Ag3Mg2Al6 in R-3m was studied in ML-DFT (r2SCAN), where its plasma frequency equals 6.20 eV.
Within ML-DFT (r2SCAN), CaTl in Pm-3m is found to have a plasma frequency of 6.89 eV.
Sc5CSe2 in P2/m was studied in ML-DFT (r2SCAN), where its plasma frequency equals 1.91 eV.
PrNi2 in Fd-3m was studied in ML-DFT (r2SCAN), where its plasma frequency equals 3.32 eV.
ScMg2Cr3 in C2/m was studied in ML-DFT (r2SCAN), where its plasma frequency equals 2.23 eV.
Hf4Mg2IrCu in R-3m was studied in ML-DFT (r2SCAN), where its plasma frequency equals 2.83 eV.
Within ML-DFT (r2SCAN), AcPt2Al in P63/mmc is found to have a plasma frequency of 4.88 eV.
GeIn3 in P1 was studied in ML-DFT (r2SCAN), where its plasma energy in r2SCAN equals 5.48 eV.
Ba2Zn2GaSi3S2 in P-4m2 was studied in ML-DFT (r2SCAN), where its plasma frequency equals 4.22 eV.
RhPtSn4 in P4/mmm was studied in ML-DFT (r2SCAN), where its plasma frequency equals 5.51 eV.
MgPt2Rh2Au3 in P3m1 was studied in ML-DFT (r2SCAN), where its plasma frequency equals 4.74 eV.
Ru2TaPt in Imma was studied in ML-DFT (r2SCAN), where its plasma frequency equals 5.29 eV.